Approximate values from a learned model for possibly hypothetical materials (not first-principles results):

[ML-DFT (r2SCAN)] La8MgAg2 (C2/m): intrinsic resistivity at 300 K = 153 uOhm cm
[ML-DFT (r2SCAN)] Sr2Pd2Al (Fdd2): intrinsic resistivity at 300 K = 74 uOhm cm
[ML-DFT (r2SCAN)] Sc4SiN3 (P63/mmc, No. 194): intrinsic resistivity at 300 K = 27.5 uOhm cm
[ML-DFT (r2SCAN)] Cr2Ir3Pd12Pt (P4/mbm, No. 127): intrinsic resistivity at 300 K = 30.8 uOhm cm
[ML-DFT (r2SCAN)] Sc4SiBiTe3S2 (Amm2): intrinsic resistivity at 300 K = 43.8 uOhm cm
[ML-PBEsol+SOC] Mn3V4O12 (Im-3, No. 204): intrinsic resistivity at 300 K = 89 uOhm cm
[ML-DFT (r2SCAN)] La9Hf5Ta9Mn6N21 (I4/mmm, No. 139): intrinsic resistivity at 300 K = 49 uOhm cm
[ML-DFT (r2SCAN)] ScAg (Pm-3m): intrinsic resistivity at 300 K = 18.8 uOhm cm
[ML-DFT (r2SCAN)] ordered Sr0.5Ca0.5Al2 (F-43m, No. 216): intrinsic resistivity at 300 K = 15.7 uOhm cm
[ML-PBEsol+SOC] Ni5Sn4Sb2 (Immm, No. 71): intrinsic resistivity at 300 K = 15.7 uOhm cm
[ML-DFT (r2SCAN)] SrPd4B (Pnma, No. 62): intrinsic resistivity at 300 K = 15.9 uOhm cm
[ML-DFT (r2SCAN)] Nb3GaC (Cmcm): intrinsic resistivity at 300 K = 49 uOhm cm
[ML-DFT (r2SCAN)] Co3ZnAl4 (P4/mmm, No. 123): intrinsic resistivity at 300 K = 8.9 uOhm cm
[ML-DFT (r2SCAN)] YPt2Ga (P63/mmc): intrinsic resistivity at 300 K = 22.4 uOhm cm
[ML-DFT (r2SCAN)] Y3Ni2Ge7 (Cmmm, No. 65): intrinsic resistivity at 300 K = 38.3 uOhm cm
[ML-DFT (r2SCAN)] Sr3F2AgIn3 (P-62m, No. 189): intrinsic resistivity at 300 K = 41.1 uOhm cm